Estimated by a model fitted to DFT

* Sr(001)–Al2O3(100) (β-gallia type) interface: estimated r2SCAN+rVV10 (remark: this method failed a lab check: a work of adhesion's change between two substrates) work of separation 0.4 J/m²
* CoB(210)/Ni3Sn4(100) interface: estimated r2SCAN+rVV10 work of separation 3 J/m²
* Ni3B(010)/NiGe(011) interface: estimated r2SCAN+rVV10 work of separation 3.7 J/m²
* CoAl(111)/V3Ge(111) interface: estimated r2SCAN+rVV10 work of separation 6.1 J/m²
* NiCl2(0001)/ZrSiO4(100) interface: estimated r2SCAN+rVV10 work of separation 0.3 J/m²
* P4/mmm TiAl(101) on R-3m Bi(01-12): estimated r2SCAN+rVV10 work of separation 1.9 J/m²
* Nb4O5(201)/InGaO3(0001) interface: estimated r2SCAN+rVV10 (remark: this method failed a lab check: work of separation) work of separation 2 J/m²
* TlCl(110)/PbSe(110) interface: estimated r2SCAN+rVV10 work of separation 0.4 J/m²
* P6/mmm YSi2(10-10) on Fm-3m LaP(100): estimated r2SCAN+rVV10 (remark: this method failed a lab check: work of separation) work of separation 1.1 J/m²
* I4/m Nb5Te4(100) on Fm-3m Cs2GeF6(110): estimated r2SCAN+rVV10 (remark: this method failed a lab check: work of separation) work of separation 0.2 J/m²
* MoB2(10-11)/LiI(100) interface: estimated r2SCAN+rVV10 (remark: this method failed a lab check: work of separation) work of separation 0.8 J/m²
* MoP(10-10)/TiO2(100) (P4_2/mnm) interface: estimated r2SCAN+rVV10 (remark: this method failed a lab check: work of separation) work of separation 0.7 J/m²
* I4/mmm TiH2(101) on I41/amd TiO2(101): estimated r2SCAN+rVV10 (remark: this method failed a lab check: work of separation) work of separation 1.2 J/m²
* Co(0001)–fluorite-structured CeO2(110) interface: estimated r2SCAN+rVV10 (remark: this method failed a lab check: a work of adhesion's change between two substrates) work of separation 1.6 J/m²
* KCl(110)/YF3(010) interface: estimated r2SCAN+rVV10 work of separation 0.5 J/m²
* cubic La(111)/CaZrO3(100) interface: estimated r2SCAN+rVV10 (remark: this method failed a lab check: work of separation) work of separation 1.7 J/m²
* Pm-3m TmMg(100) on Pm-3m MgAu(100): estimated r2SCAN+rVV10 work of separation 3 J/m²
* NdSb(100)/tetragonal HfO2(001) interface: estimated r2SCAN+rVV10 (remark: this method failed a lab check: work of separation) work of separation 0.9 J/m²
* Ca2AsI(0001)/AlSb(111)A interface: estimated r2SCAN+rVV10 work of separation 0.6 J/m²
* Th3P4(110)/RbO(001) interface: estimated r2SCAN+rVV10 work of separation 0.3 J/m²
* TaN(10-10) (P-62m)/TiAl(101) interface: estimated r2SCAN+rVV10 work of separation 5.7 J/m²
* PtCoO2(11-20)/RbTmO2(0001) interface: estimated r2SCAN+rVV10 (remark: this method failed a lab check: work of separation) work of separation 0.5 J/m²
* NdSe(100)/YCu5(0001) interface: estimated r2SCAN+rVV10 work of separation 1.7 J/m²
* TiAl3(101)/In(110) interface: estimated r2SCAN+rVV10 work of separation 2.2 J/m²
* HoTe(100)/TaTe4(100) interface: estimated r2SCAN+rVV10 work of separation 0.7 J/m²
* P4/mcc NbTe4(100) on Pm-3m BaZrO3(100): estimated r2SCAN+rVV10 (remark: this method failed a lab check: work of separation) work of separation 0.5 J/m²
* Rb2PtC2(10-10)/NaCl(110) interface: estimated r2SCAN+rVV10 work of separation 0.4 J/m²
* Pm-3m NdHg(111) on F-43m InSb(111)A: estimated r2SCAN+rVV10 (remark: this method failed a lab check: work of separation) work of separation 1.8 J/m²
* Tm(0001)/ErSb(100) interface: estimated r2SCAN+rVV10 work of separation 2.1 J/m²
* ZrTe2(0001)/1T'-MoTe2(001) interface: estimated r2SCAN+rVV10 work of separation 0.3 J/m²
* Nb2B3(010)/RuO2(110) interface: estimated r2SCAN+rVV10 work of separation 4.5 J/m²
* Cmc21 Bi2GeO5(100) on Fd-3m La2Sn2O7(100): estimated r2SCAN+rVV10 work of separation 1.9 J/m²